Estimates, from a fitted model

For each compound: ML-estimated Debye temperature [kelvin]; ML-estimated rigidity modulus [GPa]; ML-estimated bulk modulus K [GPa]; ML-estimated volume per atom [Å³]; ML-estimated formation enthalpy [eV/atom]
ErFe4Al8 | 500 80 120 14.78 -0.39
Al0.9Ga0.1As | 380 42.5 74 22.6 -0.57
Nb20.4Ru5.7Ge3.51Si0.39 (P42/mnm) | 410 100 220 16.54 -0.35
Cr4Ir2O | 410 111 240 12.42 -0.53
In8Pd5 | 250 41.7 100 19.51 -0.57
AlPTeSe3 | 180 12.5 23 27.9 -0.45
LaGa13 | 280 33.9 69 19.03 -0.21
YbSbMg | 220 27.7 43 27.0 -0.84
PPbSe2 | 160 13.9 34 25.9 -0.30
Ag14Ir3 | 230 40.4 130 16.47 0.15
LaSi2RhC4 | 500 85 160 12.85 -0.34
CaNi4B12 | 800 130 200 8.49 -0.31
Nb5GeB2 | 530 145 220 14.33 -0.65
Eu4Sb4Pt5O2F9 | 210 32.1 80 17.53 -2.35
CPd2Ge | 310 55 160 13.35 -0.08
CdC4F6 | 200 6.8 15 13.55 -1.35
NdSbRh | 240 39.8 100 22.1 -1.04
CoSiZr (P-62m) | 450 98 170 14.78 -0.88
BaPt2Sn2 | 180 26.0 90 23.6 -0.85
TiYbSn4 (P6222) | 250 43.1 73 23.2 -0.47
Te3P2 | 180 17.2 28 27.5 0.04
ReNi2 | 430 128 260 12.09 -0.04
GdLa2Cu2O4N2 (I4/mmm) | 350 61 120 13.97 -2.26
O3Bi (Fm-3m) | 310 60 110 13.43 -0.66
RbCa4MnF11 | 410 33.4 70 14.43 -3.87
NdFe2Si2 | 420 70 120 16.00 -0.58
CeTi2Te6 | 180 18.8 33 28.5 -0.98
Ca2ZnAu3 | 200 25.2 72 21.3 -0.63
YRh6Sn6 | 320 67 140 18.43 -0.64
PtSb0.9Sn1.1 | 250 52 120 22.5 -0.49
LaNdS3 | 290 34.8 76 24.3 -2.41
V0.85Mn0.15As | 400 75 120 15.53 -0.50